{"compound": "Ti2ZrN4", "space_group": "Pnma, No. 62", "method": "ML-DD-r2SCANH with spin-orbit coupling", "excess of the least direct gap over the band gap by DD-r2SCANH [eV]": 0.01}
{"compound": "CsScTiO4", "space_group": "F-43m, No. 216", "method": "ML-DD-r2SCANH with spin-orbit coupling", "excess of the least direct gap over the band gap by DD-r2SCANH [eV]": 0.02}